A fitted model's guesses for materials that may not exist (not calculations).

With ML-r²SCAN+rVV10, we obtain for a cubic RbMnF3(100)/tetragonal InGaSb2(001) [zincblende (100)] junction (remark: this method failed a lab check) a work of separation of 0.62 J/m². With ML-r²SCAN+rVV10, we obtain for glassy 87La2O3·13Ga2O3 (remark: a learned potential made the glass) a ρ of 6.11 g/cc. Calculations on NiAl on AlGaN2(000-1) with ML-r²SCAN with HSE06 band edges (remark: this method failed a lab check) yield an Ec − EF at the interface of 1.38 eV. Calculations on the (1 1 0) surface plane of elpasolite CrF6NaRb2 with ML-r²SCAN+U yield a surface formation energy of 0.58 J/m². With ML-DFT (r2SCAN), we obtain for orthorhombic BaO6RaTc2 (space group Pbam, #55) a CBM effective mass of 1.68 m0. Calculations on glassy 62.6In2O3·37.4TeO2 with ML-r²SCAN+rVV10 (remark: a learned potential made the glass) yield a ρ of 6.53 g/cc. Calculations on tetragonal ClFRb (space group P4/mmm, #123) with ML-hybrid DFT (HSE06) yield a predicted Eg of 4.17 eV. Calculations on the (11-21) surface plane of hexagonal OSi2Ti6 (space group P-62m, #189) with ML-DFT (r2SCAN) yield a surface formation energy of 2.17 J/m². With ML-DFT (r2SCAN), we obtain for hexagonal AsCr4FeP2 (space group P-6m2, #187) an intraband plasma frequency of 1.73 eV. With an ML model of a learned potential, we obtain for glassy Si13Sb6Te81 a ρ of 5.27 g/cc. Calculations on the P_W defect in orthorhombic NaS4TaW (space group Pmmn, #59) with ML-hybrid DFT (HSE06) (remark: further charges may be stable) yield a donor level (0/+) above Ev of 0.64 eV. Calculations on BeV on top of amorphous HfSiO4 with ML-DFT (r2SCAN) (remark: a learned potential made the glass; this method failed a lab check) yield an effective work function of 4.02 eV.